{"formula": "crystalline Ti3Ba electrode on amorphous ZrO2, interfacial oxygen 2 nm⁻²", "xc": "ML-r²SCAN", "remark": "a learned potential made the glass; this method failed a lab check", "gate electrode EWF [eV]": 3.44}
{"formula": "(0001) calcium metavanadate surface", "sg": "P-3", "xc": "ML-r2SCAN+U", "valence band maximum below the vacuum level [eV]": 7.81}